Neural-network predictions for possibly hypothetical materials (not calculations):

With ML-r²SCAN+rVV10 with HSE06 band edges, we obtain for a P6_3/mmc Zr (0001)/R-3m Bi2Te3 (0001) Schottky contact (remark: this method failed a lab check) a φBn of -0.60 eV.
With ML-r²SCAN+rVV10 with HSE06 band edges, we obtain for Fm-3m Pd(100) on Pm-3m KZnF3(110) (remark: this method failed a lab check) a φBn of 2.57 eV.
With ML-r²SCAN+rVV10 with HSE06 band edges, we obtain for a Pm-3m TiRu (100)/P4/nmm TmOI (001) Schottky contact (remark: this method failed a lab check; 4f levels left out) a φBn of 0.73 eV.
With ML-r²SCAN+rVV10 with HSE06 band edges, we obtain for a Fm-3m HfC (100)/F-43m ZnTe (110) Schottky contact (remark: this method failed a lab check) a φBn of 1.39 eV.
With ML-r²SCAN+rVV10 with HSE06 band edges, we obtain for an Immm V3B4 (110)/P6_3/mmc Li3P (0001) Schottky contact (remark: this method failed a lab check) a φBn of -0.04 eV.
With ML-r²SCAN+rVV10 with HSE06 band edges, we obtain for a R-3m PtCoO2 (0001)/P-62m NaO (0001) Schottky contact (remark: this method failed a lab check) a φBn of 2.25 eV.
With ML-r²SCAN+rVV10 with HSE06 band edges, we obtain for a P6_3/mmc Cr2AlC (0001)/Pmc2_1 AlGaN2 (010) [wurtzite (10-10)] Schottky contact (remark: this method failed a lab check) a φBn of 1.95 eV.
Calculations on a P6_3/mmc Ti2AlN (0001)/P6_3mc AlN (10-10) Schottky contact, fit 2 with ML-r²SCAN+rVV10 with HSE06 band edges (remark: this method failed a lab check) yield a φBn of 2.43 eV.